Crystal; Space group; Functional; Estimated band gap [eV]
NaLiSn2Te3; P63mc; ML-HSE06; 1.2
GeS6Th2; P42/mnm, no. 136; ML-HSE06; 1.9
ordered MnTe1.5S0.5; P-3m1, no. 164; ML-HSE06; 0.0
Cr3LiN10Sn; R3m, no. 160; ML-HSE06; 0.0
K7Th2Sb6As3; P21/c; ML-HSE06; 1.0
BaF11Y3; P-1, no. 2; ML-HSE06; 9.7
Br2IKSn; P21/m, no. 11; ML-HSE06; 3.0
AmO6U2; P1, no. 1; ML-HSE06; 0.6
PbCr2TeO8; Cmmm; ML-HSE06; 2.1
MoO7SnTe; P1, no. 1; ML-HSE06; 3.7
Pb3Mn11O14; Cm; ML-HSE06; 1.4
AsGa3Ru3Si2; C2, no. 5; ML-HSE06; 0.6
KFrTiF6; P312; ML-HSE06; 7.1
Ba2RbTe4Y; Cmmm, no. 65; ML-HSE06; 2.1
Cd4Fe4MnS20Sb6; C2, no. 5; ML-HSE06; 1.9
Ca3Ta5In2Si6; P42/m; ML-HSE06; 0.0
Ba8In8O19; Cm; ML-HSE06; 2.6
AuHP2O7; P21/c; ML-HSE06; 3.5
HfMo2O8; P-31c; ML-HSE06; 4.8
Bi3InSe6; Cmc21, no. 36; ML-HSE06; 1.4
AsInMg2S2; Imm2, no. 44; ML-G0W0 with spin-orbit coupling; 2.4
MgRb2SiTe4; I-42m, no. 121; ML-HSE06; 2.1
Al2Mg3N4; C2/c, no. 15; ML-HSE06; 3.9
Cs2Rb2YNpPa2S8; C2/m; ML-HSE06; 0.0